| formula | method | remark | estimated bandgap energy with band tails included [eV] |
|---|---|---|---|
| a-Si–Sc–Ti–O–N (24.9 at.% Si, 6.3 at.% Sc, 3.9 at.% Ti, 61.1 at.% O and 3.9 at.% N) | ML-r2SCAN | a learned potential made the glass | 2.93 |